Estimates for ideal, clean interfaces

Ru(10-10)/ScCl₃(0001) interface; estimated r2SCAN+rVV10 (remark: this method failed a lab check: work of separation); ideal work of separation: 0.47 J/m²
Nb₅B₆(010)/PbBr₂(100) interface; estimated r2SCAN+rVV10 (remark: this method failed a lab check: work of separation); ideal work of separation: 1.61 J/m²
KN₃(100)/YVO₄(100) interface; estimated r2SCAN+rVV10; ideal work of separation: 0.91 J/m²
NbRh₃(100)/LaZn(110) interface; estimated r2SCAN+rVV10; ideal work of separation: 3.82 J/m²
Fm-3m LaBi(100) on Fm-3m K2SiF6(111); estimated r2SCAN+rVV10 (remark: this method failed a lab check: work of separation); ideal work of separation: 0.29 J/m²
NiGe(001)/SeO₂(100) interface; estimated r2SCAN+rVV10 (remark: this method failed a lab check: work of separation); ideal work of separation: 0.64 J/m²
La(111)–Si-terminated W₅Si₃(110) (W5Si3 type) interface; estimated r2SCAN+rVV10 (remark: this method has passed no lab check, and failed one on pairs that react); ideal work of separation: 2.72 J/m²
Ru(10-11)/Al(110) interface; estimated r2SCAN+rVV10; ideal work of separation: 4.9 J/m²
Nb₃S₄(10-10)/BaPd(010) interface; estimated r2SCAN+rVV10; ideal work of separation: 1.23 J/m²
TiRe(110)/Pd₂Si(10-10) interface; estimated r2SCAN+rVV10; ideal work of separation: 4.52 J/m²
Li(110)/LaOS(201) interface; estimated r2SCAN+rVV10 (remark: this method failed a lab check: work of separation); ideal work of separation: 2.09 J/m²
Rh(111) on MgTiO3(10−14) (ilmenite structure); estimated r2SCAN+rVV10 (remark: this method failed a lab check: a work of adhesion's change between two substrates); ideal work of separation: 1.2 J/m²
BaZrN₂(001)/Al₄C₃(0001) interface; estimated r2SCAN+rVV10; ideal work of separation: 0.98 J/m²
Pa(101)/RbDyS₂(0001) interface; estimated r2SCAN+rVV10 (remark: this method failed a lab check: work of separation); ideal work of separation: 0.52 J/m²
TiRe(110)/CaZnF₄(001) interface; estimated r2SCAN+rVV10 (remark: this method failed a lab check: work of separation); ideal work of separation: 1.49 J/m²
Co₂Si(100)/TiSb₂(101) interface; estimated r2SCAN+rVV10; ideal work of separation: 3.56 J/m²